Calculated results with some random noise added

monoclinic HfO2 (space group P21/c), Ca at a site normally held by Hf next to one Zr atom in place of a host Hf atom / approximate HSE06 (remark: the host may rearrange around Ca_Hf–Zr_Hf(0); the host may rearrange around Ca_Hf(0)) / E_B (neutral): -0.2 eV
4H-SiC, complex of Mg substituting for Si and a vacant C site / approximate HSE06 / binding energy of the pair in charge state -2: 2.02 eV